Machine-learning estimates, not calculations

At the ML-estimated HSE06 level, Sc on Zr's site next to a vacancy of Hf in Hf0.5Zr0.5O2 in hafnia's polar orthorhombic form, with Hf and Zr in alternate (001) planes (remark: shallow levels aren't counted) shows a -1/-2 charge-state transition energy above the VBM of 1.85 eV.
At the estimated HSE06 level, Mo substituting for Ga and Ni at an interstitial site side by side in beta-Ga2O3 (space group C2/m) (remark: shallow levels aren't counted) shows a transition level above valence band (+3/+2) of 1.94 eV.